Every entry in this file is a machine-learned estimate of what the listed functional would return, not a calculated or measured result. Some random noise has been added.

Modelling an interface holding a sheet density of 6.5e14 S atoms per cm² between W(110) and orthorhombic perovskite-type CaZrO3(001) (remark: this method failed a lab check: a work of adhesion's change between two substrates) with ML-predicted r2SCAN+rVV10, one finds that the relaxed work of separation (cost per unit area of detaching the film, with the impurity on the more favourable face) is 0.4 J/m2.
Q: What is the ML-predicted HSE06 pair binding energy (neutral charge states, negative if unbound) for Zr occupying one Si site as a nearest neighbour of interstitial Zn in SiGe, ordered as zinc blende (the real alloy is random)? A: about 2.8 eV.
When anatase TiO2 containing substitutional S on the O site and one O atom in an interstitial position as nearest neighbours is treated with ML-predicted HSE06, the association energy (energy released on pairing, with all species neutral) is 1.1 eV.
In the case of Au at an interstitial site at the boundary between Ge(001) and a film of alpha-FeSi2 (remark: an idealized interface), the segregation energy per atom (most stable interface position minus a position inside the semiconductor) from ML-predicted r2SCAN is about -2.9 eV.
ML-predicted HSE06 puts the pair stabilization energy (energy saved by combining two neutral defects into a neutral complex) for one vanadium atom in an interstitial position and an extra Hf atom between lattice sites on neighbouring sites in wurtzite BeO at about -0.2 eV.
For reference, the ML-predicted r2SCAN segregation energy (negative when the best interface site is more stable than a site inside the semiconductor) for an extra Nb atom between lattice sites at the buried interface of amorphous Al2Mg2O5-covered Si(001) (remark: an idealized interface; a learned potential made the glass) is -0.3 eV.
For the dopant segregation energy for P on a host lattice site at the buried interface of Yb3Ge5 (AlB2 type with ordered vacancies)-covered Si(111) (remark: an idealized interface), the ML-predicted r2SCAN value is -1.2 eV.
Modelling Pd at a site normally held by Hf paired with the F interstitial at nearest-neighbour distance in monoclinic HfO2 with ML-predicted HSE06, one finds that the binding energy (cost of moving the two defects far apart, all species neutral) is 1.3 eV.
Modelling an interface holding 0.86 ML of O between V(110) and LiTaO3(10-10) (lithium niobate structure) (remark: not checked against measurements) with ML-predicted r2SCAN, one finds that the interfacial work of separation is 0.5 J/m2.
